Output of a DFT surrogate for materials that may not exist:

Ca2Zn3Pb6 (Cmcm) by ML-DFT (r2SCAN) → heat of formation -0.19 eV atom⁻¹
Pt(110)/ML GaS by ML-r²SCAN+rVV10 → unrelaxed work of adhesion 1.27 J m-2
Li2ZnSnTe4 (I-4, tetragonal), H_i center by an ML model of the study of a defect (r²SCAN+rVV10, against HSE06's band edges) (remark: further charges may be stable) → defect formation energy (DFE) with E_F at the center of the band gap, under defect-favoring growth conditions 1.73 eV
YAlTeO6 (P-31c, trigonal), V_O^0 center, O-rich by ML-r²SCAN+U → defect formation energy 3.63 eV
a-Zn0.7Ga0.3O1.15 on a GaN substrate by ML-r²SCAN with hybrid band edges (remark: a learned potential made the glass; this method failed a lab check) → conduction band offset E_c(Zn0.7Ga0.3O1.15) − E_c(GaN) -0.27 eV
Al2Ge2O7 (C2/m, monoclinic) by ML-DFT (r2SCAN) → shear modulus G 80 GPa
C13H14F3AsO3 (P21, monoclinic) by ML-r²SCAN+rVV10 → heat of formation -0.42 eV atom⁻¹
La3S4 on Si(111) by ML-DFT (r2SCAN) → interface energy 0.76 J m-2
Ba2AuGe (R3m, rhombohedral) by ML-r²SCAN+rVV10 → plasma energy ħω_p 2.22 eV
Ta4MoSb4 (Pmma, orthorhombic) by ML-DFT (r2SCAN) → shear modulus G 31.9 GPa
Ga7N7H3Cl3 (C2/m, monoclinic) by ML-r²SCAN+rVV10 → estimated band-gap energy 2.42 eV
CuGePS (R3m, rhombohedral), Al_Ge center by ML-r²SCAN with HSE06 band edges (remark: further charges may be stable) → acceptor ionization energy (0/−1) 0.05 eV
K4Cd4BrCl7F4 (Pnma) by ML-hybrid DFT (HSE06) → estimated band-gap energy 4.36 eV
U2Sn2Se2O15 (P4, tetragonal), (1 0 1) face, from the bulk band edges by ML-hybrid DFT (HSE06) → VBM depth below vacuum 8.09 eV
NaMn2Ga2Ni4Ir10 (R-3m, rhombohedral), (01-18) face by ML-r²SCAN+rVV10 → work function Φ 4.72 eV
Os(0001)/ML HfSe2 by ML-r²SCAN+rVV10 with HSE06 band edges (remark: this method failed a lab check) → n-type Schottky barrier 0.32 eV
Y5Cu2Al (I4/mcm, tetragonal) by ML-DFT (r2SCAN) → estimated band-gap energy 0.00 eV
barium tellurite (P41, tetragonal), Te_i center by ML-r²SCAN with HSE06 band edges (remark: further charges may be stable) → transition level ε(+1/0) measured from the VBM 2.32 eV
ThZr23Ni2Sn2 (P2/m) by ML-DFT (r2SCAN) → estimated band-gap energy 0.00 eV
amorphous Al31La26Si23Na20 oxide by ML-DFT (r2SCAN) (remark: a learned potential made the glass) → static relative permittivity 11.1
Zn2Si2AsSb3 (C2, monoclinic) by ML-HSE06, on the structure from r²SCANh → high-frequency dielectric constant (HSE06) 12.8
LaYO3(100) grown on 4H SiC(11-20) by ML-r²SCAN+rVV10 (remark: this method failed a lab check) → W_sep 2.65 J m-2
In0.25Al0.75P/GaAs0.3125P0.6875 on GaAs(001) by ML-HSE06 with spin–orbit coupling (remark: this method failed a lab check) → valence band offset E_v(In0.25Al0.75P) − E_v(GaAs0.3125P0.6875) -0.64 eV
Zn(0001)/ML InSe by ML-r²SCAN+rVV10 with HSE06 band edges (remark: this method failed a lab check) → n-type Schottky barrier 0.21 eV